{"formula": "orthorhombic Zr5Li3Se8S", "sg": "Cmmm", "xc": "ML-r2SCAN+rVV10", "estimated Eg [eV]": 0.0}
{"formula": "non-crystalline Si31.2Ta3.3Y1.8O44.6N19.1", "xc": "ML-r2SCAN meta-GGA", "remark": "a learned potential made the glass", "formation energy per atom [eV/atom]": -2.3}
{"formula": "non-crystalline Zn-Bi-Ga-O (cation ratio Zn:Bi:Ga = 42:40:18)", "xc": "ML-r2SCAN+rVV10", "remark": "a learned potential made the glass", "formation energy per atom [eV/atom]": -1.5}
{"formula": "AgCuAl2Te4", "sg": "I-42m", "case": "Sr on Ag's site", "xc": "ML-HSE06 hybrid DFT", "remark": "further charges may be stable", "transition level ε(+1/0) measured from the VBM [eV]": 1.5}